# ML estimates for real and hypothetical materials

[ML-DFT (r2SCAN)] Ni2P on AlGaAs2(110): interfacial energy = 0.93 J/m2
[ML-DFT (r2SCAN)] TaB2/Cd2SeTe (001): interfacial energy = 1.11 J/m2
[ML-DFT (r2SCAN)] ScAg/3C-SiC (001): interfacial energy = 1.19 J/m2
[ML-DFT (r2SCAN)] MgIn/AlN (10-10): interfacial energy = 1.56 J/m2
[ML-DFT (r2SCAN)] ZrH/Ge (111): interfacial energy = -0.43 J/m2
[ML-DFT (r2SCAN)] ScGa on AlN(10-10): interfacial energy = 1.35 J/m2
[ML-DFT (r2SCAN)] Y/BAs (001): interfacial energy = -2.08 J/m2
[ML-DFT (r2SCAN)] Pt3Pb/O-terminated diamond (111): interfacial energy = -1.13 J/m2